CuCr2Se4 (space group Fd-3m), neutral Se vacancy, Se-rich by ML-r2SCAN → formation energy 2.2 eV
Ti5Mo2Rh (space group Pbam), neutral Rh vacancy, Rh-rich by ML-r2SCAN → formation energy 3.7 eV
Ta2RuPtAlSb (space group R3m), neutral Al vacancy, Al-rich by ML-r2SCAN → formation energy 4.6 eV
AgAu3 (space group Pm-3m), point defect V_Ag⁰, μ_Ag at the Ag-rich limit by ML-r2SCAN → formation energy 0.7 eV
Ag2ZnSiSe4 (space group Pc), point defect V_Zn⁰, μ_Zn at the Zn-rich limit by ML-r2SCAN → formation energy 2.8 eV
TaNi9Sn2S12 (space group C2/c), point defect V_Ni⁰, μ_Ni at the Ni-rich limit by ML-r2SCAN → formation energy 0.4 eV
CoPd5 (space group Cmmm), point defect V_Co⁰, μ_Co at the Co-rich limit by ML-r2SCAN → formation energy 1.3 eV
Ca3HgMo4O16 (space group P-4), neutral O vacancy, O-rich by ML-r2SCAN → formation energy 2.7 eV
potassium metaaluminate (space group R-3m), point defect V_K⁰, μ_K at the K-rich limit by ML-r2SCAN → formation energy 3.6 eV
CsLi2AlO3 (space group Ama2), point defect V_O⁰, μ_O at the O-rich limit by ML-r2SCAN → formation energy 6.6 eV
ordered Mg0.125Cd0.875Se (space group F-43m), point defect V_Mg⁰, μ_Mg at the Mg-rich limit by ML-r2SCAN+rVV10 → formation energy 5.3 eV
Pb3V3O10 (space group P23), neutral O vacancy, O-rich by ML-r2SCAN → formation energy 3.9 eV
LaHfNbO5 (space group Pbca), point defect V_O⁰, μ_O at the O-rich limit by ML-r2SCAN → formation energy 6.1 eV
Ho5Si3B (space group P63/mcm), neutral Ho vacancy, Ho-rich by ML-r2SCAN → formation energy 2.6 eV
lanthanum monosilicate (space group C2/c), point defect V_O⁰, μ_O at the O-rich limit by ML-r2SCAN → formation energy 6.0 eV
CoAlCl5 (space group Cmcm), point defect V_Co⁰, μ_Co at the Co-rich limit by ML-r2SCAN+U → formation energy 4.5 eV